Formula; Space group; System; Theory; Remark; Result
Cr1 O14 S2 Sb2; R-3; -; ML-r²SCAN; -; CBM effective mass 11.8 mₑ
Cu2 F6 Sr1; C2/m; -; ML-r2SCAN+rVV10; -; effective mass of holes 22.8 mₑ
amorphous Ge11Te89; -; -; ML-r2SCAN+D3; a learned potential made the glass; predicted electronic band gap ignoring tail states 0.89 eV
AlGaAs (12.5% Al)/InAlP (75% In) heterojunction, coherently strained to (001)-oriented GaAs; -; -; ML-HSE06 + SOC; this method failed a lab check; ΔE_c (In0.75Al0.25P relative to Al0.125Ga0.875As) 0.12 eV
ScYO3/SiGe3 insulator-semiconductor interface; -; -; ML-r2SCAN with hybrid band edges; "a learned potential made the glass; this method failed a lab check"; electron tunneling barrier 2.37 eV
Ag1 Al3 In4 Sr2; P-4m2; (110) face; ML-r²SCAN; -; WF 3.67 eV
Al6 Ni5 Pt1; Cmmm; -; ML-r²SCAN; -; plasma energy 6.51 eV
Ca1 F1 O3 Pu1; P21/c; -; ML-r2SCAN+U; -; bulk modulus 105 GPa
CuCr2O7·2H2O; P21/c; -; ML-r²SCAN; -; shear modulus G 17.9 GPa
SrAl4O7 (100) [C2/c] covered by RuO2 (100) [P42/mnm]; -; -; ML-r2SCAN+rVV10 with HSE06 band edges; this method failed a lab check; n-type SBH 3.31 eV
K2U3O8(CO3)2(OH)2·4H2O; P-1; -; ML-r2SCAN+rVV10; -; CBM effective mass 40 mₑ
Ag1 La1 O1 S1; Pcca; (100) face; ML-r²SCAN; -; E_vac − E_VBM 5.05 eV